# Surrogate-model predictions for real and hypothetical materials (not first-principles results)

At the ML-r2SCAN+U level, rhombohedral Fe2ScZrO6 (space group No. 146) shows a hole effective mass of 22 mₑ.

According to ML-r²SCAN, Rb2Ru3O8(TeO3)2 (space group R-3m) has a hole effective mass of 2.6 mₑ.

According to ML-r²SCAN, hexagonal Bi2Si3Se9 (space group No. 176) has a hole effective mass of 1.3 mₑ.

According to ML-r²SCAN, monoclinic Cs2BeZn2O4 (space group No. 12) has a hole effective mass of 4 mₑ.

According to ML-r2SCAN+rVV10, monoclinic C3H4Cl2N4O4 (space group No. 9) has a hole effective mass of 10 mₑ.

At the ML-r2SCAN+rVV10 level, Na2SrUSe4 (space group P2/m) shows a hole effective mass of 2.0 mₑ.

At the ML model of a calculation of effective masses (r2SCAN on HSE06's structure, without spin-orbit coupling) level, CuTa2Sb2O9 (space group I4/mmm) shows an avg. mh* of 2.7 mₑ.

According to ML-r2SCAN+rVV10, tetragonal CdZnMn2Te4 (space group No. 111) has a hole effective mass of 0.9 mₑ.

According to ML-r2SCAN+rVV10, rhombohedral K6UO6 (space group No. 148) has a hole effective mass of 10 mₑ.

At the ML-r2SCAN+U level, Rb3AlV3F12 (space group P-6m2) shows a hole effective mass of 27 mₑ.

According to ML-r2SCAN+rVV10, monoclinic Ge4K6O4Pb (space group No. 14) has a hole effective mass of 2.1 mₑ.

According to ML-r²SCAN, monoclinic Ca3Mg15In7Te7S42O4 (space group No. 4) has a hole effective mass of 8 mₑ.

According to ML-r2SCAN+rVV10, triclinic Ba14Ti2PCN15 (space group No. 2) has a hole effective mass of 4 mₑ.

At the ML-r²SCAN level, tetragonal Ca8Hf3ZnHgS16 (space group No. 121) shows a hole effective mass of 1.5 mₑ.

According to ML-r²SCAN, Ac2GaAlO6 (space group P4/mmm) has a hole effective mass of 1.5 mₑ.

According to ML-r²SCAN, SrCdP4O12 (space group P21/c) has a hole effective mass of 16 mₑ.